Q: What does ML-r²SCAN give for Sr2CaMoO6 in P42/nnm?
A: The me* is 1.09 m0.

Q: What does ML-r²SCAN give for ScInNiO4 in Cm?
A: The me* is 0.40 m0.

Q: What does ML-r²SCAN give for NaAg3Ge2O6 in P63/mcm?
A: The me* is 0.39 m0.

Task: estimate the ML-r²SCAN+rVV10 result for BiSi2Se6 in C2.
Answer: me* 1.03 m0

Task: estimate the ML-r²SCAN+rVV10 result for C8H12RhClO4Se2Zn in P-1.
Answer: me* 6.4 m0

Task: estimate the ML-r²SCAN result for Cu2BeCl4 in I-42m.
Answer: me* 0.40 m0

Task: estimate the ML-r²SCAN+rVV10 result for Zn6H7Br2N in P21/c.
Answer: me* 0.38 m0

Q: What does ML-r²SCAN give for lithium superoxide in C2/c?
A: The me* is 4.7 m0.

Q: What does ML-r²SCAN give for HfTa(PO4)3 in R3c?
A: The me* is 3.5 m0.

Q: What does ML-r²SCAN give for manganese monobromide in Fm-3m?
A: The me* is 0.62 m0.

Task: estimate the ML-r²SCAN+rVV10 result for BaPbS2 in C2/c.
Answer: me* 0.41 m0

Task: estimate the ML-r²SCAN+rVV10 result for Y2Ag2S3Se in Cm.
Answer: me* 0.46 m0

Task: estimate the ML-r²SCAN result for Au2HfO5 in Pmn21.
Answer: me* 1.36 m0

Task: estimate the ML-r²SCAN+rVV10 result for CsAuP in Cmce.
Answer: me* 0.58 m0

Task: estimate the ML-r²SCAN+U result for Ti2VO3(SbO4) in P1.
Answer: me* 4.5 m0

Task: estimate the ML-r²SCAN+rVV10 result for RaBaSiS4 in P3m1.
Answer: me* 0.68 m0

Q: What does ML-r²SCAN+U give for Cs2Al(PO3)5 in P3221?
A: The me* is 0.51 m0.

Task: estimate the ML-HSE06 with spin-orbit coupling where it matters, over all directions result for aluminum niobate in P61.
Answer: me* 3.8 m0

Q: What does ML-r²SCAN+U give for K6Li3Mn9O20 in C2/m?
A: The me* is 7.3 m0.

Task: estimate the ML-r²SCAN+rVV10 result for CaYAsSe in R3m.
Answer: me* 0.33 m0

Task: estimate the ML-r²SCAN+rVV10 result for AgTl2InCl4 in P2/m.
Answer: me* 0.38 m0

Q: What does ML-r²SCAN+U+rVV10 give for Cr2Ag4SF15 in P1?
A: The me* is 14.7 m0.

Q: What does ML-r²SCAN give for La2TiSe5 in Pnma?
A: The me* is 1.80 m0.

Task: estimate the ML-r²SCAN result for Ga2OF4 in R-3.
Answer: me* 0.45 m0

Task: estimate the ML-r²SCAN+rVV10 result for AuIn3Te5 in P1.
Answer: me* 0.171 m0

Task: estimate the ML-r²SCAN+rVV10 result for ErCd2BiCl18 in C2.
Answer: me* 9.8 m0

Task: estimate the ML-r²SCAN+U result for MgAlCrO4 in P41.
Answer: me* 4.3 m0

Task: estimate the ML-r²SCAN+rVV10 result for C16H14MnO6 in P21/c.
Answer: me* 6.1 m0

Q: What does ML-r²SCAN+rVV10 give for Ga2AlP3HCl in C2/m?
A: The me* is 0.45 m0.

Q: What does ML-r²SCAN+U give for HgSiO3 in P-1?
A: The me* is 0.52 m0.

Q: What does ML-r²SCAN give for NiLiF4 in P-1?
A: The me* is 7.4 m0.

Task: estimate the ML-r²SCAN+rVV10 result for Ac3Th3Mg4N3Cl4O10 in C2/c.
Answer: me* 7.2 m0